These calculated values have been blurred a little, so none is exact

| compound | symmetry | case | theory | result |
|---|---|---|---|---|
| wurtzite GaN | P63mc | In on Ga's site next to Mn on Ga's site | approximate HSE06 | binding energy ((In<sub>Ga</sub>–Mn<sub>Ga</sub>)[0] formed from In<sub>Ga</sub>[0] + Mn<sub>Ga</sub>[0], > 0 is attractive) -0.16 eV |
| baddeleyite (zirconium dioxide) | - | pair made of chlorine incorporated on the oxygen sublattice and fluorine incorporated on the oxygen sublattice | approximate HSE06 | (0/2-) thermodynamic transition level above the valence band edge 5.9 eV |